A machine-learned model estimated all of the following values to approximate the stated functional; they are not calculations or measurements. Some random noise has been added.

Here the interfacial work of separation for CuAu(101) bonded to TaN(110) (rock salt type) with 6.1 atoms of O per square nanometre in between (remark: not checked against measurements) is given by surrogate r²SCAN as about 0.4 J m⁻².
The surrogate r2SCAN+rVV10 functional places the relaxed work of adhesion for an overlayer of Ir(001) on B-type pentoxide-structured Ta2O5(110) with 4.1 atoms/nm² of O at the buried interface (remark: this method failed a lab check: a work of adhesion's change between two substrates) at about 1.1 J m⁻².
Here the interfacial work of separation (both surfaces relaxed, impurity retained by the one that binds it more strongly) for the In(101)-on-ZrO2(001) (baddeleyite type) interface carrying B at a dose of 4.5e14 cm^-2 (remark: this method failed a lab check: a work of adhesion's change between two substrates) is given by surrogate r2SCAN+rVV10 as 0.4 J m⁻².
This section concerns the interface between Sn(100) and C-terminated tungsten carbide-structured WC(0001) containing 5.7e14 P atoms per square centimetre (remark: this method has passed no lab check, and failed one on pairs that react), whose interfacial work of separation (both surfaces relaxed, impurity retained by the one that binds it more strongly) in surrogate r2SCAN+rVV10 is 1.0 J m⁻².
Entry for fluorite-structured SrF2(111) coated with Ni(001), with a sheet density of 1.3e15 Mn atoms per cm² at the boundary (remark: not checked against measurements): surrogate r²SCAN separation energy per unit area (after relaxation, impurity kept on the side that minimizes the energy) = about 0.6 J m⁻².
In the case of the Pt(111)/Ga-terminated 211 MAX-structured Ti2GaC(0001) interface after the addition of 8.8e14 Al atoms per square centimetre (remark: this method has passed no lab check, and failed one on pairs that react), the work of separation (relaxed, with the impurity staying on whichever surface gives the lower energy) from surrogate r2SCAN+rVV10 is 2.9 J m⁻².
Note on Pt(111)/TiO2(110) (rutile type) with Mg impurities at 7.8e14 cm⁻² between film and substrate (remark: not checked against measurements): film-substrate work of separation (including relaxation, with the impurity remaining on the surface where it is more stable) with surrogate r²SCAN is 2.4 J m⁻².
As for Co(0001) on molybdenum disilicide-structured MoSi2(001) with an amount of Cr equivalent to 0.42 ML where the two meet (remark: this method has passed no lab check, and failed one on pairs that react), the separation energy per unit area (after relaxation, impurity kept on the side that minimizes the energy) with surrogate r2SCAN+rVV10 comes out at 4.2 J m⁻².
